Surrogate-model predictions

Task: estimate the ML-predicted r²SCAN+rVV10 result for Pa-3 PdSb2(100) on P-6m2 NbN(10-12).
Answer: work per unit area to separate the interface into two free surfaces 2.7 J m⁻²

Task: estimate the ML-predicted r²SCAN+rVV10 result for Pa-3 CuS2(110) on Pm-3n V3Si(110).
Answer: work per unit area to separate the interface into two free surfaces 5.1 J m⁻²

Q: What does ML-predicted r²SCAN+rVV10 give for Pm-3m HfIr3(111)/Fd-3m YNi2(111)?
A: The work per unit area to separate the interface into two free surfaces is 4 J m⁻².

Task: estimate the ML-predicted r²SCAN+rVV10 result for Pm-3m ZrIr3(111) on P-6m2 TaN(10-10).
Answer: work per unit area to separate the interface into two free surfaces 2.9 J m⁻²

Task: estimate the ML-predicted r²SCAN+rVV10 result for Pb(111) on CaF2(111) (fluorite structure) (remark: this method failed a lab check: a work of adhesion's change between two substrates).
Answer: reversible work per unit area to separate the interface into two free surfaces 0.3 J m⁻²

Q: What does ML-predicted r²SCAN+rVV10 give for P4/mbm Nb3B2(111)/Pnma Co2Si(101)?
A: The work per unit area to separate the interface into two free surfaces is 5 J m⁻².

Task: estimate the ML-predicted r²SCAN+rVV10 result for P-3m1 NiTe2(0001)/Cccm SrGa2Te4(110) (remark: this method failed a lab check: work of separation).
Answer: work per unit area to separate the interface into two free surfaces 0.4 J m⁻²

Q: What does ML-predicted r²SCAN+rVV10 give for Im-3m Cs(110)/Cmc21 Si2N2O(110) (remark: this method failed a lab check: work of separation)?
A: The work per unit area to separate the interface into two free surfaces is 1.1 J m⁻².

Task: estimate the ML-predicted r²SCAN+rVV10 result for P6/mmm BaAg5(0001)/P-6m2 TaN(11-20).
Answer: work per unit area to separate the interface into two free surfaces 2.7 J m⁻²

Task: estimate the ML-predicted r²SCAN+rVV10 result for Hf(0001) on a Si-terminated X1 oxyorthosilicate-structured La2SiO5(010) substrate (remark: this method failed a lab check: a work of adhesion's change between two substrates).
Answer: reversible work per unit area to separate the interface into two free surfaces 1.7 J m⁻²

Q: What does ML-predicted r²SCAN+rVV10 give for P63/mmc Ru(10-10)/Cmcm V2B3(010)?
A: The work per unit area to separate the interface into two free surfaces is 5.7 J m⁻².

Task: estimate the ML-predicted r²SCAN+rVV10 result for P4/mmm NbIr(110)/Cmcm ZrSi2(021).
Answer: work per unit area to separate the interface into two free surfaces 4.2 J m⁻²

Q: What does ML-predicted r²SCAN+rVV10 give for Fd-3m LaRh2(100)/Pnnm InS(100) (remark: this method failed a lab check: work of separation)?
A: The work per unit area to separate the interface into two free surfaces is 2.2 J m⁻².

Q: What does ML-predicted r²SCAN+rVV10 give for P4/mbm YB4(100)/P63/mmc ScTe(10-10)?
A: The work per unit area to separate the interface into two free surfaces is 1.1 J m⁻².

Q: What does ML-predicted r²SCAN+rVV10 give for Fm-3m Al(111)/Pm-3m TiRe(100)?
A: The work per unit area to separate the interface into two free surfaces is 5.1 J m⁻².

Q: What does ML-predicted r²SCAN+rVV10 give for Pnma Cr3C2(101)/Pm-3m NiAl(110)?
A: The work per unit area to separate the interface into two free surfaces is 3.8 J m⁻².